Predictions of a model fitted to DFT for materials that may not exist:

ML-r²SCAN+D3 run on amorphous Ge10Si11S79 (remark: a learned potential made the glass) finished: estimated electronic gap not counting tail states = 2.54 eV
ML-HSE06 run on amorphous Si0.78Ta0.15Al0.07OxNy (N/(N+O) = 0.27) (remark: a learned potential made the glass) finished: estimated band gap Eg including band-tail states = 3.57 eV
ML-r²SCAN+D3 run on amorphous Sb49Te40Si11 (remark: a learned potential made the glass) finished: estimated electronic gap not counting tail states = 0.99 eV
ML-HSE06 run on amorphous Te68Ga25Ge7 (remark: a learned potential made the glass) finished: estimated electronic gap not counting tail states = 1.40 eV
ML-HSE06 run on amorphous Al0.48Si0.46Sc0.06OxNy (N/(N+O) = 0.35) (remark: a learned potential made the glass) finished: estimated band gap Eg including band-tail states = 4.22 eV
ML-r2SCAN run on amorphous Al2O3/WO3-doped MgO (13 mol% Al2O3 and 10.2 mol% WO3) (remark: a learned potential made the glass) finished: estimated band gap Eg including band-tail states = 3.46 eV
ML-HSE06 run on amorphous Si60La33Co7 oxide (remark: a learned potential made the glass) finished: estimated band gap Eg including band-tail states = 5.40 eV
ML-r²SCAN+D3 run on amorphous As73Ge14Sb13 (remark: a learned potential made the glass) finished: estimated electronic gap not counting tail states = 1.27 eV
ML-HSE06 run on amorphous Si13Te87 (remark: a learned potential made the glass) finished: estimated electronic gap not counting tail states = 1.32 eV
ML-r²SCAN+D3 run on amorphous Te35Sb34Ge16S15 (remark: a learned potential made the glass) finished: estimated electronic gap not counting tail states = 1.09 eV
ML-HSE06 run on amorphous Si0.77La0.16Ti0.07OxNy (N/(N+O) = 0.17) (remark: a learned potential made the glass) finished: estimated band gap Eg including band-tail states = 3.90 eV
ML-r2SCAN run on amorphous Si0.88Y0.08Ti0.04OxNy (N/(N+O) = 0.07) (remark: a learned potential made the glass) finished: estimated band gap Eg including band-tail states = 3.10 eV
ML-r²SCAN+D3 run on amorphous As58S42 (remark: a learned potential made the glass) finished: estimated electronic gap not counting tail states = 1.76 eV
ML-HSE06 run on amorphous Ge45Se29Te23Sb3 (remark: a learned potential made the glass) finished: estimated electronic gap not counting tail states = 1.49 eV
ML-HSE06 run on amorphous SrO-doped Ta2O5 (14.8 mol% SrO) (remark: a learned potential made the glass) finished: estimated band gap Eg including band-tail states = 4.55 eV
ML-r2SCAN run on amorphous SiO2-SrO (38 mol% SrO, balance SiO2) (remark: a learned potential made the glass) finished: estimated band gap Eg including band-tail states = 4.30 eV
ML-HSE06 run on amorphous Te51As26Si12Se11 (remark: a learned potential made the glass) finished: estimated electronic gap not counting tail states = 1.60 eV
ML-HSE06 run on amorphous Te49S21Sb17Ga13 (remark: a learned potential made the glass) finished: estimated electronic gap not counting tail states = 1.41 eV
ML-HSE06 run on amorphous SiO2-Y2O3-Al2O3-Sc2O3 (27.1 mol% Y2O3, 6.2 mol% Al2O3 and 5.6 mol% Sc2O3, balance SiO2) (remark: a learned potential made the glass) finished: estimated band gap Eg including band-tail states = 5.70 eV
ML-r2SCAN run on amorphous Zn0.61La0.33Al0.06OxNy (N/(N+O) = 0.19) (remark: a learned potential made the glass) finished: estimated band gap Eg including band-tail states = 2.42 eV
ML-r²SCAN+D3 run on amorphous Te42Sb21Se21Si16 (remark: a learned potential made the glass) finished: estimated electronic gap not counting tail states = 1.40 eV
ML-r2SCAN run on amorphous TeO2-Y2O3 (26.6 mol% Y2O3, balance TeO2) (remark: a learned potential made the glass) finished: estimated band gap Eg including band-tail states = 2.81 eV
ML-HSE06 run on amorphous Ge52Sb33Si15 (remark: a learned potential made the glass) finished: estimated electronic gap not counting tail states = 1.43 eV
ML-r²SCAN+D3 run on amorphous Te64Se26Sb10 (remark: a learned potential made the glass) finished: estimated electronic gap not counting tail states = 0.90 eV
ML-r2SCAN run on amorphous SiO2-Al2O3-TiO2 (26.6 mol% Al2O3 and 10.1 mol% TiO2, balance SiO2) (remark: a learned potential made the glass) finished: estimated band gap Eg including band-tail states = 3.17 eV
ML-r²SCAN+D3 run on amorphous S44Ge41As15 (remark: a learned potential made the glass) finished: estimated electronic gap not counting tail states = 1.58 eV
ML-r²SCAN+D3 run on amorphous S36Te31Si15Sb13As5 (remark: a learned potential made the glass) finished: estimated electronic gap not counting tail states = 1.54 eV
ML-HSE06 run on amorphous Ge57S43 (remark: a learned potential made the glass) finished: estimated electronic gap not counting tail states = 1.79 eV
ML-HSE06 run on amorphous Si0.57Sc0.43OxNy (N/(N+O) = 0.35) (remark: a learned potential made the glass) finished: estimated band gap Eg including band-tail states = 4.18 eV
ML-r2SCAN run on amorphous SiO2-MgO (31 mol% MgO, balance SiO2) (remark: a learned potential made the glass) finished: estimated band gap Eg including band-tail states = 4.39 eV
ML-HSE06 run on amorphous SrO-GeO2 (32 mol% GeO2, balance SrO) (remark: a learned potential made the glass) finished: estimated band gap Eg including band-tail states = 4.42 eV
ML-r²SCAN+D3 run on amorphous Te66As15S10Si9 (remark: a learned potential made the glass) finished: estimated electronic gap not counting tail states = 1.09 eV